## SiO2/HfO2 (amorphous, oxide dipole layer with Ca/Ba = 75/25)
ML-r2SCAN results
remark: a learned potential made the glass; this method failed a lab check; the HfO2 is largely crystalline
V_th shift: -1.045 V

## SiO2/HfO2 (amorphous, oxide dipole layer with Al/P = 50/50)
ML-r2SCAN results
remark: a learned potential made the glass; this method failed a lab check; the HfO2 is largely crystalline
V_th shift: -0.103 V

## SiO2/HfO2 (amorphous, oxide dipole layer with Ac/Ta = 75/25)
ML-r2SCAN results
remark: a learned potential made the glass; this method failed a lab check; the HfO2 is largely crystalline
V_th shift: -0.496 V

## SiO2/HfO2 (amorphous, oxide dipole layer with Ra/Na = 75/25)
ML-r2SCAN results
remark: a learned potential made the glass; this method failed a lab check; the HfO2 is largely crystalline
V_th shift: -1.380 V